Estimates, from a fitted model

The ML-estimated volume per atom of Sc2Se2O is of order 19.25 Å³.